## amorphous Si80Mg20 oxynitride with 79% N
ML-r2SCAN+rVV10 results
remark: a learned potential made the glass
density: 2.94 g/cm³

## amorphous 49WO3·31GeO2·15ZrO2·5TiO2
ML-r2SCAN+rVV10 results
remark: a learned potential made the glass
density: 4.85 g/cm³

## amorphous 62SiO2·17TiO2·16ZrO2·5HfO2
ML-r2SCAN+rVV10 results
remark: a learned potential made the glass
density: 3.18 g/cm³

## a-Zn0.89W0.11O0.597N0.415
ML-r2SCAN+rVV10 results
remark: a learned potential made the glass
density: 5.86 g/cm³

## amorphous Al70B30 oxynitride with 7% N
ML-r2SCAN+rVV10 results
remark: a learned potential made the glass
density: 2.84 g/cm³

## amorphous K41Mg34S25 oxide
ML-r2SCAN+rVV10 results
remark: a learned potential made the glass
density: 2.77 g/cm³

## amorphous Co71Nb14Ni10Mo5 alloy
ML-DFT (r2SCAN) results
remark: a learned potential made the glass
density: 9.02 g/cm³

## amorphous 80.4SiO2·13.8ZrO2·5.8Li2O
ML-r2SCAN+rVV10 results
remark: a learned potential made the glass
density: 2.60 g/cm³

## amorphous 68La2O3·32Ga2O3
ML-r2SCAN+rVV10 results
remark: a learned potential made the glass
density: 5.93 g/cm³

## amorphous 75.2Ga2O3·8.3In2O3·9.2SnO2·7.3GeO2
ML-r2SCAN+rVV10 results
remark: a learned potential made the glass
density: 5.49 g/cm³

## amorphous Sn61Ga26Si13 oxide
ML-r2SCAN+rVV10 results
remark: a learned potential made the glass
density: 5.75 g/cm³

## a-Ta69Si16Se15
ML-r2SCAN+rVV10 results
remark: a learned potential made the glass
density: 13.29 g/cm³